Learned estimates of DFT results for known or invented materials (not simulated directly)

| Compound | Space group | System | Functional | Remark | Result |
|---|---|---|---|---|---|
| melt-quenched amorphous GeAlON (24.7 at.% Ge, 14.5 at.% Al, 40.1 at.% O and 20.7 at.% N) | - | - | an ML model of a learned potential | - | density 3.7 g/cm³ |
| Mg2B3N5 | R-3 | - | ML-HSE06 | - | estimated band gap 3.6 eV |
| Rb2Pd3Se4 | Fddd | selenium monovacancy (V(Se)) | ML-HSE06 | further charges may be stable | transition level above valence band (+1/0) 0.1 eV |
| Ti5Al2C3 (0001) [R-3m] on Mg2Ge (111) [Fm-3m] | - | - | ML-r²SCAN+rVV10 | this method failed a lab check | work of separation 2.1 J/m² |
| RbLiUS3 | Cmcm | - | ML-r2SCAN | - | mean electron mass 6 m_e |
| La4NiSb5 | P4/nmm | - | ML-r²SCAN+rVV10 | - | bulk modulus 64 GPa |
| Rb2ZrI5Br | P1 | - | ML-r²SCAN+rVV10 | - | mean electron mass 1.8 m_e |
| DyVO4 (dysprosium orthovanadate) | P4/nbm | (1 0 0) slab | ML-r2SCAN | - | adsorption energy of O by r2SCAN 3.3 eV |
| melt-quenched amorphous silicon phosphorus germanium oxide (P/(Si+P+Ge) = 0.26, Ge/(Si+P+Ge) = 0.06) | - | - | ML-r²SCAN with HSE06's shift | a learned potential made the glass; this method failed a lab check | estimated Tauc gap 6.5 eV |
| Er2Cu2In | P4/mbm | - | ML-PBEsol | - | energy of formation -0.4 eV/atom |
| SrZn7O12 | Im-3 | neutral oxygen monovacancy (V(O)), at the O-rich extreme | ML-r2SCAN | - | defect formation energy 0.0 eV |
| DyGeTe3 | P2_1/m | - | ML-r²SCAN+rVV10 | 4f levels left out | estimated band gap 0.0 eV |
| BaCaCeO4 | Pmc21 | - | ML-r2SCAN | - | electronic permittivity by r2SCAN 4.3 |
| (CS2)(S12) | R-3m | - | ML-DD-RSH-CAM with spin-orbit coupling | - | estimated band gap 4.3 eV |
| ScWRh6 | P4/mmm | (101) surface | ML-PBEsol | - | surface energy 2.8 J/m2 |
| Zn2AsCl | I-42d | - | ML-HSE06 | - | estimated band gap 2.3 eV |